Estimates, from a fitted model

# ML-estimated total thermal conductivity [W/(m K)]
Y$_{0.995}$Gd$_{0.005}$PO$_4$, 9.7
Ag$_3$NaSe$_2$, 0.356
SrCa2Sb2 (P-3m1), 2.97
AgC$_2$Cr, 14.2
Ti2Pb2Pd3, 4.19
La$_{0.9}$Tb$_{0.1}$, 8.8
BiNaRh, 11.3
Er2Hf2O7, 1.82